Machine-learning estimates, not calculations

We ran estimated r2SCAN+rVV10 on ScTe(10-13)/HfTe2(0001) and found that its interface separation energy is 0.89 J/m².

When Mo(100)/VTc(111) is calculated with estimated r2SCAN+rVV10, the interface separation energy is 5.16 J/m².

When P42/mnm MnF2(101) on R-3 ZnSnF6(11-20) is calculated with estimated r2SCAN+rVV10, the interface separation energy is 0.77 J/m².

We ran estimated r2SCAN+rVV10 on Cs(110)/Ag(110) and found that its interface separation energy is 0.8 J/m².

When Pbam Ru5Si3(110) on P-6m2 NbN(10-11) is calculated with estimated r2SCAN+rVV10, the interface separation energy is 4.68 J/m².

We ran estimated r2SCAN+rVV10 on Pt3Si(11-1)/MoC(11-20) and found that its interface separation energy is 4.46 J/m².

When ThNi2(10-10)/NaInS2(10-11) is calculated with estimated r2SCAN+rVV10 (remark: this method failed a lab check: work of separation), the interface separation energy is 1.87 J/m².

We ran estimated r2SCAN+rVV10 on Pm-3m Sc3InN(100) on P42/mnm MgF2(110) (remark: this method failed a lab check: work of separation) and found that its interface separation energy is 0.83 J/m².

When HoAs(100)/MgGeAs2(100) is calculated with estimated r2SCAN+rVV10 (remark: this method failed a lab check: work of separation), the interface separation energy is 0.98 J/m².

When I222 Ag2BaSnSe4(010) on P-3m1 CaZn2P2(0001) is calculated with estimated r2SCAN+rVV10, the interface separation energy is 0.43 J/m².

We ran estimated r2SCAN+rVV10 on P6322 Ni3N(10-11) on P-6m2 NbN(10-10) and found that its interface separation energy is 3.09 J/m².

We ran estimated r2SCAN+rVV10 on NiSb(10-10)/VP(10-10) and found that its interface separation energy is 1.16 J/m².

We ran estimated r2SCAN+rVV10 on WC(11-20)/LaTaO4(001) (remark: this method failed a lab check: work of separation) and found that its interface separation energy is 1.7 J/m².

We ran estimated r2SCAN+rVV10 on fcc Co(100)/NiAs(10-11) and found that its interface separation energy is 3.35 J/m².

We ran estimated r2SCAN+rVV10 on Ir3Si(101)/Mg(0001) and found that its interface separation energy is 3.53 J/m².

We ran estimated r2SCAN+rVV10 on Pm-3m HoTl(110) on Pna21 ZnGeN2(010) (remark: this method failed a lab check: work of separation) and found that its interface separation energy is 2.25 J/m².

We ran estimated r2SCAN+rVV10 on PbCl2(100)/SrMg2Sb2(10-11) and found that its interface separation energy is 0.51 J/m².

When Mo2GaC(0001)/Zr5Ge3(0001) is calculated with estimated r2SCAN+rVV10, the interface separation energy is 4.42 J/m².

When P4/mmm FePt(101) on I41/amd SrCu2O2(100) is calculated with estimated r2SCAN+rVV10 (remark: this method failed a lab check: work of separation), the interface separation energy is 1.37 J/m².

When SrGa4(101)/Ti5Al2C3(0001) is calculated with estimated r2SCAN+rVV10, the interface separation energy is 3.28 J/m².

When Ni2In3(01-11)/SnSe(010) (Cmcm) is calculated with estimated r2SCAN+rVV10 (remark: this method failed a lab check: work of separation), the interface separation energy is 0.9 J/m².

We ran estimated r2SCAN+rVV10 on YB2(10-11)/tetragonal MoO2(001) and found that its interface separation energy is 3.41 J/m².

We ran estimated r2SCAN+rVV10 on Fm-3m Au(100) on Pnma PtSi(011) and found that its interface separation energy is 2.45 J/m².

When Pt5Se4(001)/MgF2(110) is calculated with estimated r2SCAN+rVV10 (remark: this method failed a lab check: work of separation), the interface separation energy is 0.37 J/m².